Estimated by a model fitted to DFT

[estimated HSE06] polar orthorhombic HfO2, Lu occupying one Hf site and the Si_Hf substitutional defect on neighbouring sites: defect-pair binding energy for Lu_Hf(-1) + Si_Hf(-2) → Lu_Hf–Si_Hf(-3) = -0.1 eV
[ML-estimated HSE06] zinc-blende SiC, Bi on Si's site next to interstitial K: association energy for Bi_Si(+1) + K_i(+1) + 2 e⁻ → Bi_Si–K_i(0) = -0.26 eV